Estimates from a network trained on simulations for known or invented materials (not first-principles results)

## tetragonal Na<sub>8</sub>CaMg<sub>3</sub>U<sub>4</sub>S<sub>16</sub> [No. 119]
ML-DD-r2SCANH with spin-orbit coupling results
estimated energy band gap: 2.1 eV

## triclinic CaSeS<sub>3</sub> [No. 2]
ML-hybrid DFT (HSE06) results
estimated energy band gap: 2.2 eV

## tetragonal RbPuSe<sub>4</sub> [No. 125]
ML-hybrid DFT (HSE06) results
estimated energy band gap: 1.5 eV

## ZnSbP5S2 [P21/c]
ML-DD-RSH-CAM with spin-orbit coupling results
estimated energy band gap: 1.9 eV

## Al5BO5 [R3]
ML-hybrid DFT (HSE06) results
estimated energy band gap: 3.8 eV

## monoclinic Ba<sub>2</sub>SiF<sub>8</sub> [No. 12]
ML-hybrid DFT (HSE06) results
estimated energy band gap: 9.1 eV

## monoclinic LaCoHf<sub>2</sub>N<sub>4</sub> [No. 13]
ML-hybrid DFT (HSE06) results
estimated energy band gap: 0.4 eV

## monoclinic LiTi<sub>3</sub>MnTlBr<sub>10</sub> [No. 6]
ML-hybrid DFT (HSE06) results
estimated energy band gap: 2.5 eV

## orthorhombic Ta<sub>7</sub>Mo<sub>2</sub>O<sub>15</sub> [No. 62]
ML-DD-r2SCANH with spin-orbit coupling results
estimated energy band gap: 0.9 eV

## Ni2TiGe [Cmcm]
ML-hybrid DFT (HSE06) results
estimated energy band gap: 0.0 eV

## BaC2 [P4bm]
ML-G0W0 with spin-orbit coupling results
estimated energy band gap: 3.8 eV

## monoclinic Ca<sub>2</sub>AgGaO<sub>4</sub> [No. 14]
ML-hybrid DFT (HSE06) results
estimated energy band gap: 3.2 eV

## orthorhombic PrEuO<sub>3</sub> [No. 62]
ML-hybrid DFT (HSE06) results
remark: 4f levels left out
estimated energy band gap: 3.6 eV

## monoclinic MgV<sub>2</sub>Cl<sub>6</sub> [No. 12]
ML-hybrid DFT (HSE06) results
estimated energy band gap: 4.3 eV

## ZnTaO3 [P-31m]
ML-G0W0 with spin-orbit coupling results
estimated energy band gap: 3.2 eV

## monoclinic Ag<sub>2</sub>MgSnS<sub>4</sub> [No. 7]
ML-evGW0 results
estimated energy band gap: 2.4 eV

## Ti2S2O6·2H2O [Pnma]
ML-hybrid DFT (HSE06) results
estimated energy band gap: 3.6 eV

## triclinic K<sub>2</sub>ScAlV<sub>8</sub>Si<sub>15</sub>O<sub>46</sub> [No. 1]
ML-hybrid DFT (HSE06) results
estimated energy band gap: 2.3 eV

## hexagonal Ba<sub>2</sub>PtHfO<sub>6</sub> [No. 194]
ML-hybrid DFT (HSE06) results
estimated energy band gap: 4.0 eV

## cubic potassium antimony hexafluoride
ML-hybrid DFT (HSE06) results
estimated energy band gap: 7.7 eV

## triclinic N<sub>8</sub>H<sub>16</sub>Cl<sub>5</sub>CeO<sub>2</sub> [No. 2]
ML-hybrid DFT (HSE06) results
estimated energy band gap: 3.8 eV

## Al3TeS2 [C2/m]
ML-hybrid DFT (HSE06) results
estimated energy band gap: 2.0 eV

## Sr3Nb3VNiO14 [R3]
ML-hybrid DFT (HSE06) results
estimated energy band gap: 3.5 eV

## orthorhombic Si<sub>4</sub>ON<sub>4</sub>H<sub>2</sub> [No. 36]
ML-DD-r2SCANH results
estimated energy band gap: 8.1 eV

## LaGaWO6 [P21/m]
ML-hybrid DFT (HSE06) results
estimated energy band gap: 4.4 eV

## B4AsP3 [P3m1]
ML-G0W0 with spin-orbit coupling results
estimated energy band gap: 1.7 eV

## cubic Bi<sub>12</sub>RuO<sub>20</sub> [No. 197]
ML-HSE06 with spin-orbit coupling results
estimated energy band gap: 1.7 eV

## monoclinic SrNiV<sub>2</sub>O<sub>7</sub> [No. 15]
ML-hybrid DFT (HSE06) results
estimated energy band gap: 4.1 eV

## orthorhombic RbKC<sub>2</sub> [No. 62]
ML-hybrid DFT (HSE06) results
estimated energy band gap: 4.9 eV

## rhombohedral copper(II) hydroxyfluoride (Cu(OH)F) [No. 160]
ML-hybrid DFT (HSE06) results
estimated energy band gap: 4.1 eV

## C6H2NF5 [Cc]
ML-hybrid DFT (HSE06) results
estimated energy band gap: 4.5 eV

## Tm3LuTa4O16 [I-4]
an ML model of an optimally tuned hybrid with spin-orbit coupling results
remark: 4f levels left out
estimated energy band gap: 6.5 eV